Surrogate-model predictions

crystal	symmetry	system	method	remark	result
monoclinic HfO2	P21/c	Cr_i defect with interstitial Li as its nearest neighbour	surrogate HSE06	shallow levels aren't counted	thermodynamic +2/+1 level above the valence band 3.44 eV
4H-SiC	-	Zn on C's site next to interstitial N	surrogate HSE06	shallow levels aren't counted	transition level for +1/0 relative to the VBM 1.02 eV